Crystal  Space group  Method  Remark  Result
MoNi₃  Pm3̄m  ML-PBEsol  -  room-temperature resistivity 19.0 uOhm cm
KNa₃WO₅  C2/m  ML-r²SCAN  without LO-TO splitting  highest phonon wavenumber at q = 0 (without LO–TO splitting) 852 1/cm
Zr₂S  P4/nmm  ML-r²SCAN+rVV10  -  estimated electronic band gap 0.00 eV
HgInSi₅As₃  P1  ML-G0W0 with spin-orbit coupling  -  estimated electronic band gap 1.17 eV